Calculated results with some random noise added

Formula & System & Theory & Result \\
\hline
AlN & Zr atom occupying an Al lattice site next to a S atom occupying a N lattice site & approximate DFT-HSE06 & transition level below conduction band (0/-1) 0.23 eV \\
corundum (Al2O3) & O vacancy next to a Cl atom occupying an O lattice site & approximate DFT-HSE06 & transition level below conduction band (+2/+1) 4.54 eV \\